Predictions of a model fitted to DFT for real and hypothetical materials

Nd7O5(SeO3)4F3 in P-1 / ML-DFT (r2SCAN) / electron band mass: 3.4 m_0
ScIn3Se6 in P21/m / ML-r2SCAN+rVV10 / electron band mass: 0.33 m_0
CdCoGe2O6 in P21/c / ML-r2SCAN+U / electron band mass: 0.32 m_0
YGaF6 in R-3 / ML-r2SCAN+rVV10 / electron band mass: 0.62 m_0
KLiFe2Cl8 in P-3 / ML-r2SCAN+U+rVV10 / electron band mass: 33 m_0
TlPS4 in C2/c / ML-r2SCAN+rVV10 / electron band mass: 0.74 m_0
Cs2Sr3Br8 in C2/m / ML-r2SCAN+rVV10 / electron band mass: 0.42 m_0
TlScH2Br8 in P-1 / ML-r2SCAN+rVV10 / electron band mass: 1.12 m_0
C8H18N8O4S2 in Fmmm / ML-r2SCAN+rVV10 / electron band mass: 3.5 m_0
Cr2Mo4O9 in P63/mmc / ML-r2SCAN+U / electron band mass: 5.7 m_0
RbTl2TiCl6 in P-1 / ML-r2SCAN+U+rVV10 / electron band mass: 5.1 m_0
C14H18MgO in C2/c / ML-r2SCAN+rVV10 / electron band mass: 4.8 m_0
PrRuSe3 in Pnma / ML-DFT (r2SCAN) / electron band mass: 1.12 m_0
TeP2Se3 in P21 / ML-r2SCAN+rVV10 / electron band mass: 0.74 m_0
Ra6Bi2O11 in P1 / ML-DFT (r2SCAN) / electron band mass: 0.55 m_0
Sr2OCl2 in Ibam / ML-r2SCAN+rVV10 / electron band mass: 0.46 m_0
FeAs4 in C2/m / ML-DFT (r2SCAN) / electron band mass: 0.59 m_0
Na4MgTeO6 in Cm / ML-DFT (r2SCAN) / electron band mass: 0.46 m_0
SrBeSbF in P4/nmm / ML-DFT (r2SCAN) / electron band mass: 0.32 m_0
C32H34N2O2S2 in P-1 / ML-r2SCAN+rVV10 / electron band mass: 5.8 m_0
LaAsO4 in I41/a / ML-DFT (r2SCAN) / electron band mass: 1.18 m_0
Na2LiY3Se6 in C2/m / ML-r2SCAN+rVV10 / electron band mass: 0.50 m_0
C7H9Br4AsHf in Pmmm / ML-r2SCAN+rVV10 / electron band mass: 3.1 m_0
CuC3N2H4Br3 in Cc / ML-r2SCAN+rVV10 / electron band mass: 8.5 m_0
Ca2LaBiO6 in R-3 / ML-DFT (r2SCAN) / electron band mass: 0.79 m_0
AgAu(CO3)2 in C2/c / ML-DFT (r2SCAN) / electron band mass: 3.0 m_0
Be13H12HgN8 in P-1 / ML-r2SCAN+rVV10 / electron band mass: 1.08 m_0
C11H16Br4 in P21 / ML-r2SCAN+rVV10 / electron band mass: 4.5 m_0
Rb2ScGaMo4O16 in P-1 / ML-DFT (r2SCAN) / electron band mass: 7.4 m_0
C13H11NF3S in P-1 / ML-r2SCAN+rVV10 / electron band mass: 5.5 m_0
Rb2Sc2HfSe6 in C2/m / ML-r2SCAN+rVV10 / electron band mass: 0.77 m_0
H2SeO4 in P212121 / ML-r2SCAN+rVV10 / electron band mass: 0.65 m_0